# Output of a DFT surrogate for real and hypothetical materials (not simulated directly)

| Formula | Space group | Theory | Result |
|---|---|---|---|
| Sr2TeBr2 | R-3m, rhombohedral | ML-r²SCAN+rVV10 | formation energy E_f calculated with spin–orbit coupling (SOC) -2.23 eV per atom |
| SrRhFeAs2 | I-4m2 | ML-r2SCAN | Im ε_inter at ħω = 5 eV 7.12 |